According to ML-r2SCAN+rVV10, YbZn2Te2 (space group P-3m1) has a colour CIELAB (L*) of 62.8.
At the ML-DFT (r2SCAN) level, Hf6CoGe2 (space group P-62m) shows a colour CIELAB (L*) of 76.8.